Estimated by a model fitted to DFT

Within ML-estimated HSE06, a nearest-neighbor pair of the Al vacancy and Na substituting for Al in α-Al2O3 is found to have a binding energy associated with Na_Al(-2) + v_Al(0) → Na_Al–v_Al(-2) of 1.15 eV.
Within estimated HSE06, the F_i-Ni_i complex in c-BN is found to have a binding energy of the complex formed via F_i(-1) + Ni_i(0) → F_i–Ni_i(-1) of 0.77 eV.
Within surrogate HSE06, Sc on Zn's site next to interstitial Fe in wurtzite ZnO is found to have a binding energy of the neutral pair of 0.06 eV.
Ge on the Si sublattice paired with the I-on-N substitution at nearest-neighbour distance in beta-Si3N4 [P63/m] was studied in ML-predicted HSE06, where its complex binding energy for total charge +2 equals 0.1 eV.
Ag on Hf's site next to Na on Hf's site in m-HfO2 was studied in ML-HSE06, where its association energy for Ag_Hf(0) + Na_Hf(0) → Ag_Hf–Na_Hf(0) equals 1.07 eV.
Within estimated HSE06, the Sn_Ga substitutional defect and a single Ga interstitial side by side in β-Ga2O3 is found to have a complex binding energy, Sn_Ga(+1) + Ga_i(+1) + 2 e⁻ → Sn_Ga–Ga_i(0) of -0.23 eV.
Within ML-predicted HSE06, the Te-on-Si substitution and the Co interstitial on neighbouring sites in silicon is found to have a complex binding energy for total charge +3 of -0.83 eV.
Zr-site Al adjacent to a vanadium interstitial in monoclinic zirconia was studied in surrogate HSE, where its binding energy ((Al_Zr-vanadium_i)^{+3} formed from Al_Zr^{0} + vanadium_i^{+3}, positive if bound) equals 1.09 eV.
Within ML-HSE06, the Fe_i-N_i pair in zinc-blende ZnTe is found to have an association energy for Fe_i(+1) + N_i(0) → Fe_i–N_i(+1) of 1.08 eV.
Within ML-HSE06, As on Ga's site next to interstitial Li in zinc-blende GaAs [F-43m] is found to have a binding energy (positive if they attract) (between neutral defects) of 0.32 eV.
Within ML-estimated HSE06, the Ge_La-Li_i pair in hexagonal La2O3 is found to have a complex binding energy, Ge_La(+1) + Li_i(+1) → Ge_La–Li_i(+2) of 0.42 eV.
Within ML-HSE06, substitutional Te on the O sublattice beside Fe replacing a Be atom in wurtzite BeO is found to have a binding energy when E_F lies at mid-gap of 0.99 eV.